# A fitted model's guesses for possibly hypothetical materials (not simulated directly)

Within ML-r²SCAN+rVV10, the (33-1) surface of Rb2B2Se7 (space group C2/c) is found to have an IP of 4.73 eV. Within ML-r²SCAN+U+rVV10, the (2 0 -1) facet of MgFe4V2O12 (space group Cm) is found to have an IP of 7.08 eV. Within ML-DFT-r2SCAN, the (10-17) surface of BaTa2V2O11 (space group R-3m) is found to have an IP of 7.60 eV. The (110) surface of BiHfNbO6 (space group P42nm) was studied in ML-DFT-r2SCAN, where its IP equals 6.79 eV. Within ML-DFT-r2SCAN, the (0 0 1) facet of Na2Sr2YLu3N6 (space group Fmmm) is found to have an IP of 1.80 eV. Within ML-r²SCAN+rVV10, the (1 0 2) facet of BiGeSe2I (space group Cm) is found to have an IP of 5.36 eV. Within ML-r²SCAN+rVV10, the (1 0 2) facet of Sr4Sb2Te (space group I-42d) is found to have an IP of 3.69 eV. Within ML-DFT-r2SCAN, the (111) surface of HgAsP (space group P41212) is found to have an IP of 5.05 eV. The (0 0 1) facet of CsSr4As3 (space group P4/mmm) was studied in ML-r²SCAN+rVV10, where its IP equals 2.19 eV. Within ML-r²SCAN+rVV10, the (10-1) surface of AgGa3P2Te2 (space group Pm) is found to have an IP of 5.13 eV. The (1 0 1) facet of Bi3Mn2SbTeS7 (space group P2_1/m) was studied in ML-r²SCAN+rVV10, where its IP equals 5.00 eV. Within ML-DFT-r2SCAN, the (1 0 0) facet of Cu2Mn3Se4 (space group Pna2_1) is found to have an IP of 5.31 eV. Within ML-r²SCAN+rVV10, the (102) surface of MgAu2SiTe4 (space group I-42m) is found to have an IP of 5.18 eV. The (0 1 0) facet of NaZn3GaSe5 (space group P2_12_12_1) was studied in ML-r²SCAN+rVV10, where its IP equals 5.74 eV. Within ML-r²SCAN+rVV10, the (101) surface of Sr3Y4B2P2O17 (space group Pm) is found to have an IP of 5.52 eV. Within ML-DFT-r2SCAN, the (1 0 0) facet of ScLa(PO4)2 (space group I-4m2) is found to have an IP of 7.44 eV.